A fitted model's guesses for known or invented materials (not simulated directly):

## Cd1 P4 Zn1 (P4₁)
ML-HSEsol results
electronic permittivity: 8

## Ce3 Li1 Na2 S6 (C2/m)
ML-r2SCAN results
electronic permittivity by r2SCAN: 5.1

## Cl12 Cu1 Mg5 (C2/m)
ML-r2SCAN+U and HSE06 results
electronic permittivity: 2.8

## Sr4HfZrO8 (Pnma)
ML-HSE06, on the structure from r2SCAN0 results
electronic permittivity in HSE06: 3.6

## Mg1 Rb2 Te2 (Ibam)
ML-HSE06 results
electronic permittivity: 3.9

## Ba4FeNbO8 (P21/c)
ML-r2SCAN results
electronic permittivity: 4.4

## Bi10 O24 W3 (Cc)
ML-HSE06 results
electronic permittivity: 5.3

## Br1 Lu1 S1 (Pmmn)
ML-HSE06 results
electronic permittivity: 4.3